Y3Ti12MnC16 (Im-3m), (100) surface by ML-r2SCAN -> surface energy 1.5 J/m²
tetragonal WVNa5S8 (P-4, no. 81) by ML-r2SCAN -> mean electron effective mass 2.7 electron masses
Ag3In/Ge(111) metal-semiconductor junction by ML-r²SCAN with HSE06 band edges (remark: this method failed a lab check) -> electron barrier 0.7 eV
Ba0.5Ca0.5SnO3/Ba0.5Pb0.5HfO3 on NaTaO3(001) by an ML model of a dielectric-dependent hybrid with spin–orbit coupling (remark: this method failed a lab check) -> electron barrier from the first layer into the second 0.6 eV
monoclinic Ir5Y(201) (C2/m, no. 12) by ML-r2SCAN -> work function 4.4 eV
KBaMn4P4 (P4/mmm), (100) surface by ML-r2SCAN -> work function 3.5 eV
LiCa2Ir3 (R-3m), (01-12) surface by ML-r2SCAN -> work function 3.2 eV
Al3Sc(111) on a ZrO2(100) (polar orthorhombic hafnia structure) substrate by ML-r²SCAN+rVV10 with HSE06 band edges -> electron barrier 1.2 eV
Zn6Mo3O7 (P-62c) by ML-r2SCAN -> estimated band gap 0.0 eV
C4H5N5O4 (Pc) by ML-r²SCAN+rVV10 -> hole mass 7 m_e
TiHRhO4 (C2/m) by ML-r2SCAN -> estimated band gap 1.1 eV
monoclinic Cu2ZnPSe8 (Cm, no. 8) by ML-HSE06 -> estimated band gap 0.0 eV
SrGa4O7(100) [C2/c]/CsAgO(110) [I4/m] junction by ML-r²SCAN+rVV10 with HSE06 band edges -> valence offset (film less substrate) -1.2 eV
C18H20BiN4O6 (P-1), (1-11) surface, from the bulk band edges by ML-HSE06 -> ionization potential 6.4 eV
In5SnSb2 (Pbam) by ML-r²SCAN+rVV10 -> formation energy 0.0 eV per atom
rhombohedral Hf2ZnCaO6(0001) (R-3, no. 148) by ML-r2SCAN -> ionization potential 6.6 eV